Estimated by a model fitted to DFT

NbC(100) on GeSe(100) by surrogate r2SCAN+rVV10 (remark: this method failed a lab check: work of separation) → ideal work of separation 0.7 J/m2
Fm-3m Na2S(111) on Fm-3m Na2O(110) by surrogate r2SCAN+rVV10 → ideal work of separation 0.7 J/m2
Bi(0001)/CaWO4(112) (scheelite structure) by surrogate r2SCAN+rVV10 (remark: this method failed a lab check: a work of adhesion's change between two substrates) → ideal work of separation 0.4 J/m2
AlB2-type YSi2(11-20) on NbAs(101) by surrogate r2SCAN+rVV10 → ideal work of separation 2 J/m2
NiSb(0001) on BaTiSi3O9(0001) by surrogate r2SCAN+rVV10 (remark: this method failed a lab check: work of separation) → ideal work of separation 1.5 J/m2
Pd3S(001) on CaGeN2(100) by surrogate r2SCAN+rVV10 (remark: this method failed a lab check: work of separation) → ideal work of separation 2.2 J/m2
Fm-3m HfN(100) on P21/c Ba2TiO4(001) by surrogate r2SCAN+rVV10 (remark: this method failed a lab check: work of separation) → ideal work of separation 1.2 J/m2
C2/c Ba2ZnO3(001) on I-4 ZnAl2Se4(100) by surrogate r2SCAN+rVV10 → ideal work of separation 0.3 J/m2